Machine-learning estimates, not calculations

formula; system; method; migration barrier [eV]
tetragonal zirconia; silver hopping between interstitial positions, singly positive; ML-r2SCAN meta-GGA; 1.7